Approximate values: calculated results with some random noise added.

The approximate r²SCAN functional places the energy relative to the main interface site (in place of N, in the first atomic layer of Al0.25Ga0.75N) for S in place of N at the interface of Al0.25Ga0.75N on GaN(0001) (2.85×10¹⁴ per cm²) at about 0.1 eV.
The approximate HSE06 value of the binding energy (positive if they attract) (between neutral defects) for an Al substitutional next to a Ge substitutional (AlC–GeC) in carbon (C) (Fd-3m, cubic) is -0.9 eV.
The short answer is that the approximate r²SCAN+rVV10 with HSE06 band edges hole barrier for the palladium (110) [Fm-3m]/gallium phosphide (110) [F-43m] contact (remark: this method failed a lab check: a barrier's change between two metals on one substrate) is about 0.53 eV.
Next is a B substitutional on Si next to a vacancy on the Si sublattice (BSi–VSi) in 4H-silicon carbide (P63mc, hexagonal) (remark: B_Si–v_Si(-4) may not be converged; B_Si–v_Si can rearrange into a lower defect; v_Si can rearrange into a lower defect), where approximate r²SCAN puts the binding energy (positive if they attract) (B_Si(-1) + v_Si(-3) → B_Si–v_Si(-4)) at -0.7 eV.
Approximate HSE06 puts the binding energy (positive if they attract) (Fermi level at the conduction band's bottom) for a N substitutional on O next to a Si substitutional on Al (NO–SiAl) in rhombohedral lanthanum aluminate at 0.32 eV.
The transition level above valence band (+2/0) for F on N's site in wurtzite GaN (P63mc), according to approximate r²SCAN, is about 2.35 eV.
